Output of a DFT surrogate for known or invented materials (not first-principles results).

formula  functional  remark  E_form [eV/atom]
amorphous aluminum lanthanum silicon yttrium oxide (La/(Al+La+Si+Y) = 0.13, Si/(Al+La+Si+Y) = 0.11, Y/(Al+La+Si+Y) = 0.06)  ML-r2SCAN meta-GGA  a learned potential made the glass  -3.24
amorphous Y77Si23 oxide  ML-r2SCAN meta-GGA  a learned potential made the glass  -3.47
amorphous Te37Ta34Sr29 oxide  ML-r2SCAN meta-GGA  a learned potential made the glass  -2.48
amorphous GeScON (34 at.% Ge, 1.1 at.% Sc, 55.9 at.% O and 9.1 at.% N)  ML-r2SCAN meta-GGA  a learned potential made the glass  -1.88
amorphous aluminum silicon yttrium titanium oxide (Si/(Al+Si+Y+Ti) = 0.39, Y/(Al+Si+Y+Ti) = 0.08, Ti/(Al+Si+Y+Ti) = 0.07)  ML-r2SCAN meta-GGA  a learned potential made the glass  -3.09
amorphous Te34Si31Se35  ML-r2SCAN+D3  a learned potential made the glass  -0.16
amorphous silicon yttrium magnesium oxide (Y/(Si+Y+Mg) = 0.17, Mg/(Si+Y+Mg) = 0.09)  ML-r2SCAN meta-GGA  a learned potential made the glass  -3.05
amorphous strontium germanium aluminum oxide (Ge/(Sr+Ge+Al) = 0.34, Al/(Sr+Ge+Al) = 0.3)  ML-r2SCAN meta-GGA  a learned potential made the glass  -2.82
amorphous magnesium silicon oxide (Si/(Mg+Si) = 0.45)  ML-r2SCAN meta-GGA  a learned potential made the glass  -2.93
amorphous tantalum aluminum strontium silicon oxide (Al/(Ta+Al+Sr+Si) = 0.36, Sr/(Ta+Al+Sr+Si) = 0.07, Si/(Ta+Al+Sr+Si) = 0.05)  ML-r2SCAN meta-GGA  a learned potential made the glass  -3.04
amorphous silicon yttrium strontium zirconium oxide (Y/(Si+Y+Sr+Zr) = 0.26, Sr/(Si+Y+Sr+Zr) = 0.14, Zr/(Si+Y+Sr+Zr) = 0.08)  ML-r2SCAN meta-GGA  a learned potential made the glass  -3.28
amorphous As29Te66Se5  ML-r2SCAN+D3  a learned potential made the glass  0.11
amorphous Se-Ga-Te-Si (29 at.% Ga, 21 at.% Te and 7 at.% Si, balance Se)  ML-r2SCAN+D3  a learned potential made the glass  -0.39
amorphous La61Ta33Sb6 oxide  ML-r2SCAN meta-GGA  a learned potential made the glass  -3.28
amorphous scandium strontium tantalum silicon oxide (Sr/(Sc+Sr+Ta+Si) = 0.28, Ta/(Sc+Sr+Ta+Si) = 0.04, Si/(Sc+Sr+Ta+Si) = 0.04)  ML-r2SCAN meta-GGA  a learned potential made the glass  -3.40
amorphous magnesium silicon scandium oxide (Si/(Mg+Si+Sc) = 0.28, Sc/(Mg+Si+Sc) = 0.15)  ML-r2SCAN meta-GGA  a learned potential made the glass  -3.04
amorphous Ge-Si-Se-Te (32 at.% Si, 18 at.% Se and 11 at.% Te, balance Ge)  ML-r2SCAN+D3  a learned potential made the glass  -0.05
amorphous S-Si (27 at.% Si, balance S)  ML-r2SCAN+D3  a learned potential made the glass  -0.53
amorphous 91.9SiO2–5.9Ta2O5–2.2Y2O3 (mol%)  ML-r2SCAN meta-GGA  a learned potential made the glass  -2.96
amorphous Se79La16Mg5 oxide  ML-r2SCAN meta-GGA  a learned potential made the glass  -1.84
amorphous Si71Ta29 oxynitride with 19% N  ML-r2SCAN meta-GGA  a learned potential made the glass  -2.48
amorphous lanthanum silicon oxide (Si/(La+Si) = 0.39)  ML-r2SCAN meta-GGA  a learned potential made the glass  -3.45
amorphous Se-Sb-Si (22 at.% Sb and 18 at.% Si, balance Se)  ML-r2SCAN+D3  a learned potential made the glass  -0.29
amorphous strontium silicon tantalum oxide (Si/(Sr+Si+Ta) = 0.39, Ta/(Sr+Si+Ta) = 0.08)  ML-r2SCAN meta-GGA  a learned potential made the glass  -3.17